A fitted model's guesses for known or invented materials (not calculations).

When monoclinic Zr3PSe3 [No. 11] is calculated with ML-r²SCAN (remark: without LO-TO splitting), the highest phonon wavenumber at q = 0 (without LO–TO splitting) is 348 cm^-1.
We ran ML-HSE06+SOC on the InGaAs (56.25% In)–InAlAs (68.75% In) heterointerface (substrate: InAs(001)) (remark: this method failed a lab check) and found that its band offset VBM(first layer) − VBM(second layer) is 0.20 eV.
We ran ML-r²SCAN+rVV10 with HSE06 band edges on the LuNbO4 (110)/MgAl2Se4 (0001) heterointerface and found that its band offset VBM(film) − VBM(substrate) is -1.04 eV.
When tetragonal TiNi2O4 [No. 88] is calculated with ML-r²SCAN+U, the incompressibility is 197 GPa.
We ran ML-r²SCAN on dilute-limit Au incorporation in cubic Cr [No. 229] and found that its dissolution energy from the elemental solute is 1.01 eV.
We ran ML-r²SCAN+rVV10 on double-layer ZrTeSe4 (remark: this method failed a lab check) and found that its ideal work of separation is 0.274 J m⁻².
When triclinic C13H10Cl2P3Se [No. 2] is calculated with ML-HSE06, the predicted band-gap energy is 3.40 eV.
When the OsB2/SiGe (110) interface is calculated with ML-r²SCAN with HSE06 band edges (remark: this method failed a lab check), the φBn is 0.72 eV.
When Sb(0001) on ZnO(11−20) (wurtzite structure) is calculated with ML-r²SCAN+rVV10 (remark: this method failed a lab check), the work of separation W_sep is 0.56 J m⁻².
We ran ML-r²SCAN on monoclinic BeP2 [No. 15] and found that its elastic shear modulus is 79 GPa.
When a Zn vacancy (V_Zn) in triclinic Zn6Cd2SnSe10 [No. 2] (at the allowed chemical potentials that minimize its formation energy) is calculated with ML-r²SCAN with HSE06 band edges (remark: further charges may be stable), the E_form (EF at midgap) is 1.23 eV.
We ran ML-r²SCAN on monoclinic CrLaScO4 [No. 11] (remark: without LO-TO splitting) and found that its highest phonon wavenumber at q = 0 (without LO–TO splitting) is 662 cm^-1.
We ran ML-r²SCAN on a neutral O vacancy (V_O) in tetragonal ScNbO4 [No. 109] (O-rich conditions) and found that its formation energy is 6.10 eV.
We ran an ML model of a dielectric-dependent hybrid+SOC on the KTaO3–Ca0.5Pb0.5SnO3 heterointerface (substrate: GdScO3(001)) (remark: this method failed a lab check) and found that its band offset VBM(first layer) − VBM(second layer) is -0.85 eV.
We ran ML-r²SCAN on tetragonal CdZnF4 [No. 88] and found that its electron effective mass m* is 0.44 m0.
We ran ML-HSE06 on a neutral O vacancy (V_O) in monoclinic Rb2Ta2MoWO12 [No. 5] (O-rich conditions) and found that its formation energy is 4.17 eV.
We ran ML-r²SCAN+rVV10, from the Fermi surface on cubic MnSe3 [No. 229] and found that its ⟨ωp⟩ is 4.76 eV.
We ran ML-r²SCAN+rVV10 on a Fe (110) coating on WSi2 (001) (remark: this method failed a lab check) and found that its work of separation W_sep is 4.29 J m⁻².
We ran ML-r²SCAN+rVV10 on CaH6BrN2Cl [Imma] (remark: without LO-TO splitting) and found that its highest phonon wavenumber at q = 0 (without LO–TO splitting) is 3673 cm^-1.
When AlAs0.375P0.625/In0.75Al0.25P on In0.5Al0.5As0.3125P0.6875(110) is calculated with ML-HSE06+SOC (remark: this method failed a lab check), the band offset VBM(first layer) − VBM(second layer) is -0.11 eV.
When a (010)-oriented surface of monoclinic CuMg2InS4 [No. 8] is calculated with ML-r²SCAN, the r²SCAN adsorption energy of CO is -0.88 eV.
When tetragonal BaCd2ZnTe4 [No. 82] is calculated with ML-r²SCAN, the incompressibility is 34.6 GPa.
We ran ML-r²SCAN+rVV10 on amorphous Sb28As17Al55 (remark: a learned potential made the glass) and found that its modulus of elasticity is 62 GPa.
When Pb (110)/monolayer ZrS3 is calculated with ML-r²SCAN+rVV10 with HSE06 band edges (remark: this method failed a lab check), the φBn is 0.06 eV.